In place of calculations or measurements, all entries below give a machine-learned model's estimate of what the named method would yield. Some random noise has been added.

Surrogate HSE06 pair dissociation energy (energy needed to split the neutral pair into isolated neutral defects) for a single Re atom replacing Si paired with Cr substituting for Ge at nearest-neighbour distance in SiGe, ordered as zinc blende (the real alloy is random): 1.54 eV.
For Sn occupying one In site in the first coordination shell of one Na atom in an interstitial position in zinc-blende InP, the surrogate HSE06 binding energy (neutral pair relative to its separate neutral parts, positive if bound) is 0.0 eV.
Evaluating the work of separation after relaxation for the Ir(111)-on-Fe2P-type Pd2Si(0001) interface carrying Si at 7.4 atoms per nm² (remark: this method has passed no lab check, and failed one on pairs that react) with surrogate r2SCAN+rVV10 gives 3.06 J/m2.
The short answer is that the surrogate HSE06 pairwise binding energy for Hf at an interstitial site directly beside substitutional Bi in germanium (remark: all defects neutral) is 0.2 eV.
The surrogate r2SCAN+rVV10 functional places the work of separation (relaxed, with the impurity staying on whichever surface gives the lower energy) for In(101) on Mo2C(111) (ζ-Fe2N structure) with 1.20 ML of S trapped beneath the film (remark: this method has passed no lab check, and failed one on pairs that react) at about 1.63 J/m2.
